A fitted model's guesses for materials that may not exist

1. Sr11Mg16Zn11Pt6 (P-3m1): ML-r2SCAN lowest bare plasma energy over all polarisations 2.45 eV
2. intermetallic NbRhAu₂ (No. 51): ML-r2SCAN lowest bare plasma energy over all polarisations 3.00 eV